Approximate values from a learned model for materials that may not exist (not simulated directly).

Calculations on Pnma Ir3Si4(100) on Pmn21 Te2SO7(010) with ML-r2SCAN+rVV10 with HSE06 band edges (remark: this method failed a lab check) yield a Schottky barrier Φp of 3.63 eV.

With ML-r2SCAN+rVV10 with HSE06 band edges, we obtain for the cubic Ca(100)/rhombohedral BaTiO3(11-20) interface (remark: this method failed a lab check) a Schottky barrier Φp of 3.37 eV.

With ML-r2SCAN+rVV10 with HSE06 band edges, we obtain for the bct In(110)/cubic MgS(100) interface (remark: this method failed a lab check) a Schottky barrier Φp of 2.21 eV.

Calculations on the face-centered cubic Au(111)/tetragonal AgGaS2(101) interface with ML-r2SCAN+rVV10 with HSE06 band edges (remark: this method failed a lab check) yield a Schottky barrier Φp of 1.12 eV.

Calculations on the tetragonal MoSi2(101)/cubic YNiBi(110) interface with ML-r2SCAN+rVV10 with HSE06 band edges (remark: this method failed a lab check) yield a Schottky barrier Φp of 0.08 eV.

With ML-r2SCAN+rVV10 with HSE06 band edges, we obtain for the 413 MAX phase AlTi4N3(0001)/tetragonal AgGaS2(103) interface (remark: this method failed a lab check) a Schottky barrier Φp of 1.65 eV.

Calculations on P4132 Nb3Al2C(110) on Pnma YF3(010) with ML-r2SCAN+rVV10 with HSE06 band edges (remark: this method failed a lab check) yield a Schottky barrier Φp of 7.28 eV.

With ML-r2SCAN+rVV10 with HSE06 band edges, we obtain for the hexagonal NbSe2(0001)/monoclinic AlGa3N4(010) [wurtzite (11-20)] interface (remark: this method failed a lab check) a Schottky barrier Φp of 1.11 eV.